Machine-learning estimates, not calculations

According to ML-predicted r2SCAN+rVV10, Sr₂Ta₂O₇ (010) with a Nb₃Al₂C (110) overlayer (remark: this method failed a lab check: work of separation) has a work of separation of 1.27 J/m².

At the ML-predicted r2SCAN+rVV10 level, Ni₃P (110) with a HoTl (110) overlayer shows a work of separation of 2.7 J/m².

At the ML-predicted r2SCAN+rVV10 level, I4/mmm TiH2(101) on Fm-3m LaH2(111) shows a work of separation of 1.25 J/m².

According to ML-predicted r2SCAN+rVV10, WSi₂ (101) with a WN (101̄0) overlayer has a work of separation of 1.94 J/m².

According to ML-predicted r2SCAN+rVV10, TaRu (101) with a Zn (0001) overlayer has a work of separation of 2.94 J/m².

According to ML-predicted r2SCAN+rVV10, InP (110) with a LaSe (100) overlayer (remark: this method failed a lab check: work of separation) has a work of separation of 1.16 J/m².

At the ML-predicted r2SCAN+rVV10 level, PdCu₃ (100) with a Dy (0001) overlayer shows a work of separation of 3.59 J/m².

At the ML-predicted r2SCAN+rVV10 level, Ia-3 In2O3(100) on I4/mmm Ba2HfS4(001) shows a work of separation of 1.17 J/m².